## amorphous Ti71Al17La6Nb6 oxide
ML-r2SCAN results
remark: a learned potential made the glass
static dielectric constant ε0: 25.8

## glassy aluminum strontium silicon oxide (Sr/(Al+Sr+Si) = 0.37, Si/(Al+Sr+Si) = 0.23)
ML-r2SCAN results
remark: a learned potential made the glass
static dielectric constant ε0: 9.1

## amorphous Y94W6 at 2.349 g/cm³
ML-r2SCAN results
remark: a learned potential made the glass
static dielectric constant ε0: 16.0

## melt-quenched amorphous Fe-C (21 at.% C, balance Fe, density 2.260 g/cm³)
ML-r2SCAN results
remark: a learned potential made the glass
static dielectric constant ε0: 13.0

## amorphous Si90B6Zr4 oxide
ML-r2SCAN results
remark: a learned potential made the glass
static dielectric constant ε0: 3.96

## amorphous Hf53Y47 oxynitride with 5% N
ML-r2SCAN results
remark: a learned potential made the glass
static dielectric constant ε0: 19.6

## glassy SiBCaON (23.2 at.% Si, 9.5 at.% B, 5.3 at.% Ca, 53.9 at.% O and 8.1 at.% N)
ML-r2SCAN results
remark: a learned potential made the glass
static dielectric constant ε0: 5.54

## glassy zinc boron oxide (B/(Zn+B) = 0.49)
ML-r2SCAN results
remark: a learned potential made the glass
static dielectric constant ε0: 8.3

## glassy boron barium indium oxide (Ba/(B+Ba+In) = 0.2, In/(B+Ba+In) = 0.18)
ML-r2SCAN results
remark: a learned potential made the glass
static dielectric constant ε0: 8.6

## glassy La-B-H-O (31 at.% B, 16 at.% H and 6 at.% O, balance La, density 1.943 g/cm³)
ML-r2SCAN results
remark: a learned potential made the glass
static dielectric constant ε0: 17.2

## glassy silicon germanium magnesium oxide (Ge/(Si+Ge+Mg) = 0.2, Mg/(Si+Ge+Mg) = 0.18)
ML-r2SCAN results
remark: a learned potential made the glass
static dielectric constant ε0: 5.32

## glassy zinc indium gallium zirconium oxide (In/(Zn+In+Ga+Zr) = 0.11, Ga/(Zn+In+Ga+Zr) = 0.11, Zr/(Zn+In+Ga+Zr) = 0.04)
ML-r2SCAN results
remark: a learned potential made the glass
static dielectric constant ε0: 13.4

## amorphous In50Si33W17 oxide
ML-r2SCAN results
remark: a learned potential made the glass
static dielectric constant ε0: 10.6

## glassy tellurium barium oxide (Te0.81Ba0.19O1.81)
ML-r2SCAN results
remark: a learned potential made the glass
static dielectric constant ε0: 19.8

## glassy Ta-Se-As (37 at.% Se and 20 at.% As, balance Ta)
ML-r2SCAN results
remark: a learned potential made the glass
static dielectric constant ε0: 18.0

## glassy Te-Sb-Ge-S (43 at.% Sb, 3 at.% Ge and 2 at.% S, balance Te)
ML-r2SCAN results
remark: a learned potential made the glass
static dielectric constant ε0: 41.8